Surrogate-model predictions for real and hypothetical materials (not calculations).

cubic LaAlO3 (110) with a hexagonal NbB2 (10-11) overlayer | ML-r2SCAN+rVV10 (remark: this method failed a lab check) | work of separation per unit area 1.4 J m-2